Properties predicted by machine learning for possibly hypothetical materials (not first-principles results).

ML-r2SCAN run on YIn/CdS(10-10) interface finished: interfacial energy per unit area (γ_int) = -1.89 J/m^2
ML-r2SCAN run on Ta5B6 on 4H-SiC(0001) finished: interfacial energy per unit area (γ_int) = 2.40 J/m^2
ML-r2SCAN run on TiCu on Si(110), with segregated F finished: interfacial energy per unit area (γ_int) = -1.18 J/m^2
ML-r2SCAN run on PtCoO2 on c-BN(001) finished: interfacial energy per unit area (γ_int) = -1.67 J/m^2